Machine-learning estimates (not first-principles results):

Q: What does ML-DFT (r2SCAN) give for a neutral Ga vacancy defect in Lu₁₀GaSi₃ (space group P6₃/mmc, #194) (under gallium-rich conditions)?
A: The defect formation energy is 2.94 eV.

Q: What does ML-DFT (r2SCAN) give for Mg₂InGa₆ (space group Immm, #71)?
A: The bulk modulus is 57 GPa.

Q: What does ML-DFT (r2SCAN) give for Sc₂Ti₃Ge₄(012) (space group Pnma, #62)?
A: The work function is 3.94 eV.

Q: What does ML-RPBE give for the (0001) surface of ScPt6Sb6 (space group P6/mmm)?
A: The adsorption energy of H by RPBE is -0.04 eV.